Crystal  Theory  Remark  Work of separation W_sep without relaxation [J m-2]
largely disordered Ta3Ca on amorphous Al2O3  ML-r²SCAN  a learned potential made the glass  3.99
W3Y on an amorphous HfO2 substrate  ML-r²SCAN  a learned potential made the glass  3.24
largely disordered Ti3Tl on an amorphous ZrO2 substrate  ML-r²SCAN  a learned potential made the glass  3.71
crystalline Hf3WC4 on an amorphous ZrO2 substrate  ML-r²SCAN  a learned potential made the glass  2.21
crystalline TaTi on amorphous HfO2 with 2 O/nm² between them  ML-r²SCAN  a learned potential made the glass  3.74
Ga3Hf on amorphous Al2O3  ML-r²SCAN  a learned potential made the glass  0.84
largely disordered Mg3Ba on an amorphous ZrO2 substrate  ML-r²SCAN  a learned potential made the glass  2.59
Au3Pd on an amorphous Al2O3 substrate, with 4.5 O/nm² at the interface  ML-r²SCAN  a learned potential made the glass  2.05
ScV on an amorphous HfO2 substrate  ML-r²SCAN  a learned potential made the glass  4.00
Ru3Al on an amorphous HfO2 substrate, with 4.5 O/nm² at the interface  ML-r²SCAN  a learned potential made the glass  2.75
CrZr on amorphous HfO2 with 2 O/nm² between them  ML-r²SCAN  a learned potential made the glass  3.59
Ag3Ir on an amorphous ZrO2 substrate  ML-r²SCAN  a learned potential made the glass  0.59
HfPd on amorphous Al2O3  ML-r²SCAN  a learned potential made the glass  2.71
CrMn on an amorphous SiO2 substrate  ML-r²SCAN  a learned potential made the glass  1.58
crystalline PtMn on an amorphous Al2O3 substrate  ML-r²SCAN  a learned potential made the glass  1.76
crystalline Ru3Ta on amorphous HfO2 with 4.5 O/nm² between them  ML-r²SCAN  a learned potential made the glass  2.73
Bi3Pt on an amorphous HfO2 substrate, with 4.5 O/nm² at the interface  ML-r²SCAN  a learned potential made the glass  2.00
La3Ir on an amorphous HfO2 substrate  ML-r²SCAN  a learned potential made the glass  2.89
crystalline Hf on amorphous SiO2  ML-r²SCAN  a learned potential made the glass  3.34
Mo3Pt on an amorphous ZrO2 substrate  ML-r²SCAN  a learned potential made the glass  2.84
crystalline NiW on amorphous ZrO2  ML-r²SCAN  a learned potential made the glass  3.09
crystalline TiN on an amorphous HfO2 substrate  ML-r²SCAN  a learned potential made the glass  1.80
Ru3Fe on an amorphous SiO2 substrate  ML-r²SCAN  a learned potential made the glass  0.90
Ir3Ru on amorphous HfO2  ML-r²SCAN  a learned potential made the glass  1.97
CoLu on an amorphous HfO2 substrate, with 7 O/nm² at the interface  ML-r²SCAN  a learned potential made the glass  3.63
crystalline TiC on amorphous HfSiO4  ML-r²SCAN  a learned potential made the glass  1.02
CuNi on an amorphous HfO2 substrate, with 4.5 O/nm² at the interface  ML-r²SCAN  a learned potential made the glass  2.57
crystalline NbTaC2 on amorphous HfO2  ML-r²SCAN  a learned potential made the glass  1.80
Ta3Ga on an amorphous SiO2 substrate  ML-r²SCAN  a learned potential made the glass  1.15
crystalline BiN on an amorphous ZrO2 substrate, with 4.5 O/nm² at the interface  ML-r²SCAN  a learned potential made the glass  2.69
crystalline ReTi on an amorphous ZrO2 substrate, with 2 O/nm² at the interface  ML-r²SCAN  a learned potential made the glass  4.35
Pt3Cr on an amorphous ZrO2 substrate  ML-r²SCAN  a learned potential made the glass  2.10